Estimates, from a fitted model

Table. ML-estimated cell parameter a [Å].
Mg0.1Ni0.9O (Fm-3m): 4.770
GaH9C3 (P42/n): 12.00
Nb2Mn3O8 (I41/a): 5.748
NaTmF4 (I41/a): 5.596
AgHPd3 (Pm-3m): 3.766
WTiHfC3 (Fm-3m): 3.979
Sc2InO2 (I4/mmm): 3.610
Ir0.79Re0.21 (Fm-3m): 3.622
Cs2TeF6 (Fm-3m): 8.77
Au3K0.5Rb2.5Sb2 (R-3m): 6.56
GdFe4Sb12 (Im-3): 8.95
PbCaY (F-43m): 5.979
GaTmNiO4 (R-3m): 3.900
Cr4Lu3SrO12 (Im-3): 7.21
YGa1.8In1.2 (Pm-3m): 4.341
SmNb6 (P63/mmc): 4.658
CeFIr (P-62m): 5.775
Ca3.5Tb0.5Bi3 (I-43d): 9.93
HfLi2H6O6 (R-3): 6.67
Rb0.99Cs0.01S3 (P-3c1): 10.50
Al0.15Y0.85Te (Fm-3m): 10.84
Co1.62Rh1.38O4 (Fd-3m): 7.45
Sn30Sr8Ge16 (I-43m): 9.48
NiCuPr2O6 (R-3c): 5.902
SmFe0.95Ru0.05AsO0.65F0.35 (P4/nmm): 4.007
Cd1.15Ga0.051In1.649Sn0.15O4 (Fd-3m): 9.72
Cr2GaC0.6N0.4 (P63/mmc): 3.054
TbSb3F18 (P-3): 9.07
CaSnAl2O6 (R-3): 5.394
W2FeKO8 (P-3m1): 5.586
GdNiP (P63/mmc): 3.995
LaGeO2N (P63/mcm): 7.19